Q: What does ML-r2SCAN meta-GGA give for Ag2Hf2Lu2PdSb6 (P6_3/mmc)?
A: The predicted band gap is 0.00 eV.

Q: What does ML-r2SCAN meta-GGA give for HfTiW2C4 (P-3m1)?
A: The predicted band gap is 0.00 eV.

Task: estimate the ML-r2SCAN meta-GGA result for Ca8Ti7WZn16 (I-4m2).
Answer: predicted band gap 0.00 eV

Task: estimate the ML-r2SCAN+rVV10 result for Ag7As8LiSe32Sn16 (P-42m).
Answer: predicted band gap 0.07 eV

Q: What does ML-rev-vdW-DF2 give for Y9Ta2Ti4P6Se11 (Pnma)?
A: The predicted band gap is 0.00 eV.

Task: estimate the ML-r2SCAN meta-GGA result for BaIn4Y (P6/mmm).
Answer: predicted band gap 0.00 eV

Task: estimate the ML-r2SCAN meta-GGA result for Al14Co21Si20Ta20 (P-3m1).
Answer: predicted band gap 0.00 eV

Task: estimate the ML-r2SCAN+rVV10 result for CrSc6Te8 (Cmcm).
Answer: predicted band gap 0.00 eV